Neural-network predictions for real and hypothetical materials (not calculations)

Calculations on Bi3Co/a-SiO2 with ML-DFT-r2SCAN (remark: a learned potential made the glass) yield an unrelaxed W_sep of 0.04 J/m2.

With ML-r²SCAN with HSE06's shift, we obtain for Si22.8Mg9.3B5.2O62.7 glass (remark: a learned potential made the glass; this method failed a lab check) an estimated Tauc gap of 6.60 eV.